Surrogate-model predictions

Formula; Symmetry; System; Theory; Remark; (3+/2+) charge transition level above the VBM [eV]
h-boron nitride; No. 194; Nb-Fe pair (Nb_B–Fe_i); estimated DFT-HSE06; shallow levels aren't counted; 0.77